{"compound": "BaSrAt2H2O2", "space_group": "P21", "method": "ML-r²SCAN", "bulk elastic modulus [GPa]": 21.7}
{"compound": "bismuth orthoniobate", "space_group": "No. 88", "system": "(1 2 1) surface plane, from the bulk band edges", "method": "ML-HSE", "E_vac − E_VBM [eV]": 7.73}
{"compound": "Ta", "space_group": "Im-3m", "system": "dilute In solute", "method": "ML-r²SCAN", "ΔH_sol (elemental solute reference) [eV]": 0.12}
{"compound": "(NH4)2KYF6", "space_group": "Fm-3m", "method": "ML-HSE", "estimated bandgap [eV]": 8.91}